compound; symmetry; case; theory; remark; donor ionization energy (+1/0) [eV]
Cu2SSiTe3Zn; No. 8; fluorine-for-tellurium substitution; ML-HSE06; further charges may be stable; 0.01